Neural-network predictions for real and hypothetical materials (not first-principles results)

Q: What does ML-DFT (r2SCAN) give for a PtTe₂/InAlP₂(110) Schottky junction?
A: The interface energy is 0.57 J/m².

Q: What does ML-DFT (r2SCAN) give for ZrGe2 on GaSb(110)?
A: The interface energy is 0.73 J/m².

Task: estimate the ML-DFT (r2SCAN) result for a PtGe₂/GaAs(100) Schottky junction.
Answer: interface energy 0.78 J/m²

Task: estimate the ML-DFT (r2SCAN) result for a Sc₃Si₅/diamond(111) Schottky junction.
Answer: interface energy 2.68 J/m²

Q: What does ML-DFT (r2SCAN) give for a NbB₂/O-terminated diamond(111) Schottky junction?
A: The interface energy is -4.69 J/m².

Q: What does ML-DFT (r2SCAN) give for a PtTe₂/InGaAs₂(001) Schottky junction?
A: The interface energy is 0.60 J/m².

Q: What does ML-DFT (r2SCAN) give for a W₅Si₃/Si(100) Schottky junction, with Cl segregated at the interface?
A: The interface energy is 1.38 J/m².

Q: What does ML-DFT (r2SCAN) give for a Zr₂Ga/ZnO(0001) Schottky junction?
A: The interface energy is -5.34 J/m².

Task: estimate the ML-DFT (r2SCAN) result for Ca on In2AsP(110).
Answer: interface energy -3.48 J/m²

Q: What does ML-DFT (r2SCAN) give for NiSb on AlP(001)?
A: The interface energy is 1.06 J/m².

Task: estimate the ML-DFT (r2SCAN) result for a LaTe/H-terminated diamond(111) Schottky junction.
Answer: interface energy -0.50 J/m²

Task: estimate the ML-DFT (r2SCAN) result for TiOs on GaN(0001).
Answer: interface energy 2.02 J/m²

Task: estimate the ML-DFT (r2SCAN) result for HfPt3 on N-terminated diamond(001).
Answer: interface energy 3.84 J/m²

Task: estimate the ML-DFT (r2SCAN) result for RuB2 on 4H-SiC(0001).
Answer: interface energy 1.77 J/m²

Task: estimate the ML-DFT (r2SCAN) result for Mg2Er on c-BN(110).
Answer: interface energy 2.32 J/m²

Q: What does ML-DFT (r2SCAN) give for a ScAu/β-Ga₂O₃(100) Schottky junction?
A: The interface energy is -3.99 J/m².